Estimates for ideal, clean interfaces

compound & theory & remark & result \\
\hline
TaRu(101) [P4/mmm]/NbSe2(0001) [P6_3/mmc] junction & ML-r2SCAN+rVV10 & - & separation work 2.34 J/m² \\
WN(0001) [P-6m2]/CsGeI3(11-20) [R3m] junction & ML-r2SCAN+rVV10 & this method failed a lab check: work of separation & separation work 1.36 J/m² \\
BaNbO3(100) [Pm-3m]/ZrS(001) [P4/nmm] junction & ML-r2SCAN+rVV10 & - & separation work 0.99 J/m² \\
V2C(010) [Pbcn]/MgAg(100) [Pm-3m] junction & ML-r2SCAN+rVV10 & - & separation work 2.52 J/m² \\
K2S3(010) [Cmc2_1]/CuBS2(101) [I-42d] junction & ML-r2SCAN+rVV10 & - & separation work 0.7 J/m² \\
I4/mmm TiAl3(001) on Fm-3m NaCl(100) & ML-r2SCAN+rVV10 & this method failed a lab check: work of separation & separation work 0.8 J/m² \\
Pb(001)/Ta2C(01−11) (anti-CdI2 structure) interface & ML-r2SCAN+rVV10 & this method has passed no lab check, and failed one on pairs that react & ideal work of separation (W_sep) 1.69 J/m² \\
In(001) [I4/mmm]/Hf5Si3(0001) [P6_3/mcm] junction & ML-r2SCAN+rVV10 & - & separation work 2.55 J/m² \\
HfH2(101) [I4/mmm]/Ta5Si3(101) [I4/mcm] junction & ML-r2SCAN+rVV10 & - & separation work 3.02 J/m² \\
R-3m Ca2AsI(0001) on R-3m Al4C3(0001) & ML-r2SCAN+rVV10 & - & separation work 0.22 J/m² \\
P63/mmc Cd(0001) on P63/mcm Ti5Si3(10-10) & ML-r2SCAN+rVV10 & - & separation work 2.33 J/m² \\
P-3m1 SnS2(0001) on Fm-3m Mg2Ge(110) & ML-r2SCAN+rVV10 & - & separation work 0.76 J/m² \\
VNi3(001) [I4/mmm]/SrRuO3(010) [Pnma] junction & ML-r2SCAN+rVV10 & - & separation work 4.81 J/m² \\
TiSi2(111) [Fddd]/Hf2S(0001) [P6_3/mmc] junction & ML-r2SCAN+rVV10 & - & separation work 3.75 J/m² \\
Pm-3m CoAl(100) on Cmcm Pd3S(001) & ML-r2SCAN+rVV10 & - & separation work 3.76 J/m² \\
Mo2C(010) [Pbcn]/Te2O5(001) [P2_1] junction & ML-r2SCAN+rVV10 & this method failed a lab check: work of separation & separation work 2.31 J/m² \\
P4/mmm CoPt(101) on Pm-3m TmMg(110) & ML-r2SCAN+rVV10 & - & separation work 3.92 J/m² \\
Pmmn Cu3Ge(001) on Fm-3m Ni(111) & ML-r2SCAN+rVV10 & - & separation work 3.27 J/m² \\
Ta5B6(010) [Cmmm]/GaN(10-10) [P6_3mc] junction & ML-r2SCAN+rVV10 & this method failed a lab check: work of separation & separation work 2.53 J/m² \\
LaCuO3(01-12) [R-3c]/KBrO3(11-20) [R3m] junction & ML-r2SCAN+rVV10 & this method failed a lab check: work of separation & separation work 1.05 J/m² \\
TiAl(101)/La-terminated La2SiO5(010) (X1 oxyorthosilicate structure) interface & ML-r2SCAN+rVV10 & this method failed a lab check: a work of adhesion's change between two substrates & ideal work of separation (W_sep) 1.46 J/m² \\
BeS(100) [F-43m]/ScBO3(10-14) [R-3c] junction & ML-r2SCAN+rVV10 & - & separation work 1.09 J/m² \\
Ru(0001)/LaScO3(010) (orthorhombic perovskite structure) interface & ML-r2SCAN+rVV10 & this method failed a lab check: a work of adhesion's change between two substrates & ideal work of separation (W_sep) 1.49 J/m² \\
IrGe(101) [Pnma]/CaMg2Bi2(0001) [P-3m1] junction & ML-r2SCAN+rVV10 & this method failed a lab check: work of separation & separation work 1.61 J/m² \\
C2/m NbTe2(10-1) on P63/mmc Hf(10-10) & ML-r2SCAN+rVV10 & - & separation work 1.84 J/m² \\
Pm-3m CoAl(100) on P63cm GdInO3(10-10) & ML-r2SCAN+rVV10 & this method failed a lab check: work of separation & separation work 2.74 J/m² \\
TbZn(110) [Pm-3m]/AlF3(11-20) [R-3c] junction & ML-r2SCAN+rVV10 & this method failed a lab check: work of separation & separation work 1.29 J/m² \\
SrRuO3(010) [Pnma]/As2Te3(001) [C2/m] junction & ML-r2SCAN+rVV10 & this method failed a lab check: work of separation & separation work 0.87 J/m² \\
Ni(100) [Fm-3m]/TiO2(100) [P4_2/mnm] junction & ML-r2SCAN+rVV10 & this method failed a lab check: work of separation & separation work 1.4 J/m² \\
Pnma Ru2Si(100) on P-3m1 Zr5Te6(10-10) & ML-r2SCAN+rVV10 & - & separation work 3.11 J/m² \\
K(110)/IrO2(101) (rutile structure) interface & ML-r2SCAN+rVV10 & this method has passed no lab check, and failed one on pairs that react & ideal work of separation (W_sep) 1.54 J/m² \\
V(110)/In2O3(11−20) (corundum structure) interface & ML-r2SCAN+rVV10 & this method failed a lab check: a work of adhesion's change between two substrates & ideal work of separation (W_sep) 4.28 J/m² \\